KTaO3/LaGa0.5Al0.5O3 heterostructure, strained to Ca0.5Pb0.5Zr0.5Ge0.5O3 (001) | an ML model of a dielectric-dependent hybrid+SOC (remark: this method failed a lab check) | valence band offset ΔE_v (positive if lower in LaAl0.5Ga0.5O3) -0.2 eV
CoAl–InGaAs2(001) interface | ML-r2SCAN with HSE06 band edges (remark: this method failed a lab check) | n-type Schottky barrier -0.1 eV
Zr4WMo3B4N4 (space group Pmm2, No. 25), neutral nitrogen vacancy, N-rich limit | ML-r²SCAN | ΔE_f 2.2 eV
K2TiSeS2 (space group Cmcm, No. 63), (010) surface plane | an ML model of the study of adsorption in HSE06+D4 (starting from r2SCAN's structures) | E_ads(H) from HSE06+D4 0.6 eV